Within ML-DFT-r2SCAN, non-crystalline Mg-Y-Si-O (cation ratio Mg:Y:Si = 51:43:6) (remark: a learned potential made the glass) is found to have an E_form of -3.21 eV per atom.